compound, symmetry, system, functional, remark, result
monoclinic Ca₆Zn₂Sn₇(100) surface, C2/m, -, ML-r2SCAN meta-GGA, -, work function 3.16 eV
Al₃Sc (111)/V₂C (110), -, -, ML-r²SCAN+rVV10, this method failed a lab check, work of separation 3.50 J/m²
C11H18O3S2, C2, -, ML-r²SCAN+rVV10, -, mean electron mass 6.0 m_e
Rb3Y4Mn3PSe12, P63/m, "C on P's site, in the growth that favours it most", ML-r²SCAN+rVV10 with HSE06 band edges, further charges may be stable, formation energy with Fermi level in mid gap 2.36 eV
La2RhPd3Al4, P-4m2, -, ML-r2SCAN meta-GGA, -, bulk modulus 107 GPa
NaI (110) [Fm-3m]/MgH₂ (100) [P4₂/mnm], -, -, ML-r²SCAN+rVV10 with HSE06 band edges, -, valence offset (film less substrate) 0.54 eV
triclinic C₃₈H₂₈N₂O₈, P-1, -, ML-r²SCAN+rVV10, -, estimated band gap 2.07 eV
orthorhombic BeSi₄O₉, Ccc2, temperature: 300, ML-r2SCAN meta-GGA, -, mean lattice thermal conductivity with one isotope of each element at 300 K by the Boltzmann equation in r2SCAN 5.3 W/(m K)